Rough figures, taken from calculations and perturbed at random

{"formula": "rhombohedral lanthanum aluminate", "case": "Ta_{i} diffusion, 2+ charge state, unpaired electrons: 1", "xc": "approximate DFT (r2SCAN)", "migration barrier in all three dimensions [eV]": 1.96}
{"formula": "ZB gallium arsenide", "case": "pair made of Se incorporated on the As sublattice and N incorporated on the As sublattice", "xc": "approximate hybrid DFT (HSE06)", "remark": "the host may rearrange around N_As–Se_As(-1)", "trap level Et − Ev (1-/1+) [eV]": 1}
{"formula": "beta-Ga2O3", "sg": "C2/m", "case": "Li on Ga's site next to N on O's site", "xc": "approximate hybrid DFT (HSE06)", "remark": "Li_Ga–N_O(+5) has rearranged away from the named sites; the host may rearrange around Li_Ga–N_O(+5); Li_Ga–N_O(+5) may not be converged", "association energy (isolated defects minus complex) for Li_{Ga}^1+ + N_{O}^4+ ⇌ (Li_{Ga}-N_{O})^5+ [eV]": 3.81}
{"formula": "monoclinic hafnium oxide", "case": "pair made of Sn incorporated on the Hf sublattice and N incorporated on the O sublattice", "xc": "approximate hybrid DFT (HSE06)", "trap level Et − Ev (1-/1+) [eV]": 1.73}
{"formula": "wurtzite aluminum nitride", "case": "pair made of an Al vacancy defect and Ca incorporated on the Al sublattice", "xc": "approximate hybrid DFT (HSE06)", "remark": "Ca_Al–v_Al(+2) can rearrange into a lower defect; the host may rearrange around Ca_Al–v_Al(+2); Ca_Al–v_Al can rearrange into a lower defect; v_Al can rearrange into a lower defect", "association energy (isolated defects minus complex) for Ca_{Al}^1+ + Vac_{Al}^1+ ⇌ (Ca_{Al}-Vac_{Al})^2+ [eV]": 2.11}
{"formula": "diamond-cubic Ge", "sg": "Fd-3m", "case": "In on Ge's site next to Sb on Ge's site", "xc": "approximate hybrid DFT (HSE06)", "association energy (isolated defects minus complex) for neutral pair from neutral constituents [eV]": 1.29}
{"formula": "α-Al2O3", "sg": "R-3c", "case": "Ga on Al's site next to a vacancy of O", "xc": "approximate hybrid DFT (HSE06)", "trap level Et − Ev (0/2+) [eV]": 3.46}
{"formula": "beta-silicon nitride", "case": "pair made of a H interstitial defect and a N vacancy defect", "xc": "approximate hybrid DFT (HSE06)", "remark": "the host may rearrange around v_N–H_i(0)", "association energy (isolated defects minus complex) for neutral pair from neutral constituents [eV]": 3.86}